Estimates, from a fitted model

# ML-estimated rigidity modulus [gigapascals]; ML-estimated melting temperature [kelvin]
BaCuSb | 31.4, 1342
Co₀.₀₉₂Fe₀.₈₂₈O | 52, 1545
Mn₂Ge₂Ga | 53, 1042
Sn(HSe)2 (P-3m1) | 7.3, 493
Sr₂P | 17.8, 1506
La₁₁Co₄Ge₆ | 22.4, 1285
VFeNi₇ | 92, 1525
MnCAsRh₃ | 67, 1411
As₂F₆ | 7.0, 299
Si₀.₁₄₆Sn₄.₀₀₈P₂.₇₇₄ | 29.8, 810
ordered Rb₀.₅Li₀.₅I | 6.6, 748
In3Mg5 | 14.6, 716
Sm₂Zr₂S₇ | 40.1, 1746
Zr₃SiC₂ | 123, 2744
Mg₀.₆Cd₁.₄Si₀.₇₉Sn₀.₂Sb₀.₀₁ | 31.8, 864
KBaF3 | 19.4, 1324